Machine-learning estimates, not calculations

| compound | case | theory | remark | result |
|---|---|---|---|---|
| polar orthorhombic HfO2 | Na_i defect paired with B at a site normally held by Hf at nearest-neighbour distance | estimated HSE06 | shallow levels aren't counted | ε(+1/0) above the valence band maximum 0.91 eV |
| 4H-SiC | interstitial Cr atom paired with substitutional Bi on the C site at nearest-neighbour distance | estimated HSE06 | - | binding energy (positive if they attract) (Fermi level at the valence band's top) -0.75 eV |